{"formula": "BiSO₄F", "sg": "C2/m, no. 12", "xc": "ML-r2SCAN", "estimated gap slope with log volume [eV]": -3.32}
{"formula": "SnPt₃Sb₅", "sg": "P2/m, no. 10", "xc": "ML-r2SCAN", "Debye temperature [K]": 261}
{"formula": "HfNiRhAl", "sg": "P-3m1", "xc": "ML-r2SCAN", "log moment slope with log volume": 3.75}
{"formula": "PbB₄O₇", "sg": "C2/c, no. 15", "xc": "ML-r2SCAN", "vibrational free energy (50 K) [meV/atom]": 117.3}
{"formula": "AgSnSi2Se7", "sg": "Pc", "xc": "ML-r2SCAN", "vibrational free energy (298 K) [meV/atom]": -34}
{"formula": "Ir₆FeGa₆O₃", "sg": "I4/mmm, no. 139", "xc": "ML-r2SCAN", "Debye temperature [K]": 343}
{"formula": "ScBiTe₃", "sg": "C2/c, no. 15", "xc": "ML-r2SCAN", "reflectance below the gap": 0.352}
{"formula": "Bi₂CuPt₉", "sg": "P4/mmm, no. 123", "xc": "ML-r2SCAN", "reflectance (450 nm) [%]": 63.1}
{"formula": "CaCu14NiO16", "sg": "Pmmm", "xc": "ML-r²SCAN+U", "longitudinal sound speed [km/s]": 5.90}
{"formula": "Au₃Ni₂Pd", "sg": "Fddd, no. 70", "xc": "ML-r2SCAN", "daylight through a 10 nm film [%]": 26.7}
{"formula": "Ta₄Ag₂O₁₁", "sg": "R3̄c, no. 167", "xc": "ML-r2SCAN", "cohesive energy with spin-orbit coupling [eV/atom]": 6.56}
{"formula": "In₂Cu₂RhAlTi₂", "sg": "P4̄m2, no. 115", "xc": "ML-r2SCAN", "interband ε2 (1 eV)": 34.3}
{"formula": "C12H32Au2I8N2O6", "sg": "P-1", "xc": "ML-r²SCAN+rVV10 shifted to the HSE06 gap", "onset of direct absorption at 10 per μm [eV]": 2.02}
{"formula": "Fe₂GaP₃O₁₂", "sg": "P4/mbm, no. 127", "xc": "ML-r2SCAN", "Debye temperature [K]": 596}
{"formula": "AlFeMo", "sg": "I4mm, no. 107", "xc": "ML-r2SCAN", "elastic constant (C11) [GPa]": 291}
{"formula": "RuMnSrP₂", "sg": "I4̄m2, no. 119", "xc": "ML-r2SCAN", "magnetisation [T]": 0.144}